Surrogate-model predictions

We ran ML-predicted r²SCAN+rVV10 on a monoclinic TiO (20-1)/orthorhombic ZrSi (111) stack and found that its work of interfacial separation is 2.08 J/m².
We ran ML-predicted r²SCAN+rVV10 on P6/mmm YCu5(10-10) on P21/c MoO2(10-1) and found that its work of interfacial separation is 2.73 J/m².
When Pnma NaMgF3(010) on Fm-3m CaO(100) is calculated with ML-predicted r²SCAN+rVV10, the work of interfacial separation is 0.7 J/m².
We ran ML-predicted r²SCAN+rVV10 on a tetragonal PdHg (110)/cubic PbSe (110) stack (remark: this method failed a lab check: work of separation) and found that its work of interfacial separation is 1.15 J/m².
When a hexagonal PdTe (10-10)/tetragonal ZnGeAs2 (101) stack is calculated with ML-predicted r²SCAN+rVV10 (remark: this method failed a lab check: work of separation), the work of interfacial separation is 0.53 J/m².
We ran ML-predicted r²SCAN+rVV10 on a cubic Ir3Ge7 (100)/cubic GaSb (100) stack (remark: this method failed a lab check: work of separation) and found that its work of interfacial separation is 1.68 J/m².
We ran ML-predicted r²SCAN+rVV10 on a B2 TmTl (110)/cubic Pd16S7 (110) stack and found that its work of interfacial separation is 3.16 J/m².
When a cubic CoSi2 (110)/cubic Laves phase LuIr2 (100) stack is calculated with ML-predicted r²SCAN+rVV10, the work of interfacial separation is 3.81 J/m².